Estimated by a model fitted to DFT

Cu (110)/Ba3W2O9 (01-12) interface
functional: ML-estimated r2SCAN+rVV10
remark: this method failed a lab check: work of separation
work of separation: 0.8 J/m²

Au (111)/YB2 (11-20) interface
functional: ML-estimated r2SCAN+rVV10
work of separation: 2.9 J/m²

Ti3AlC (100)/Cu2ZnSnSe4 (100) interface
functional: ML-estimated r2SCAN+rVV10
remark: this method failed a lab check: work of separation
work of separation: 2.6 J/m²

TiIr3 (110)/HfSiO4 (101) interface
functional: ML-estimated r2SCAN+rVV10
remark: this method failed a lab check: work of separation
work of separation: 1.6 J/m²

YN (100)/PtS (101) interface
functional: ML-estimated r2SCAN+rVV10
work of separation: 1.5 J/m²

ErMg (100)/WSi2 (001) interface
functional: ML-estimated r2SCAN+rVV10
work of separation: 3.9 J/m²

Sn (110)/Y3Ge4 (001) interface
functional: ML-estimated r2SCAN+rVV10
work of separation: 1.5 J/m²

Cmcm TiSi2(021) on Pm-3m VRh3(110)
functional: ML-estimated r2SCAN+rVV10
work of separation: 5 J/m²

YGe3 (001)/ThOTe (001) interface
functional: ML-estimated r2SCAN+rVV10
remark: this method failed a lab check: work of separation
work of separation: 0.5 J/m²

Ru(0001) on Al-ended AlB2(0001) (aluminium diboride structure)
functional: ML-estimated r2SCAN+rVV10
remark: this method has passed no lab check, and failed one on pairs that react
work of separation: 4.6 J/m²

Ti3InN (100)/hexagonal Co (0001) interface
functional: ML-estimated r2SCAN+rVV10
work of separation: 4.1 J/m²

I4/mcm Zr2Ni(211) on Fm-3m Ag(100)
functional: ML-estimated r2SCAN+rVV10
work of separation: 2.8 J/m²